Estimated by a model fitted to DFT

Compound & Case & Method & Result \\
\hline
monoclinic HfO2 & vacancy of O next to interstitial Hf & ML-estimated HSE06 & binding energy (positive if they attract) (v_O(+1) + Hf_i(+3) → v_O–Hf_i(+4)) 0.55 eV \\
beta-Ga2O3 & V_Ga-C_i pair & ML-predicted HSE06 & reaction energy gain for v_Ga(0) + C_i(+2) → v_Ga–C_i(+2) 4.12 eV \\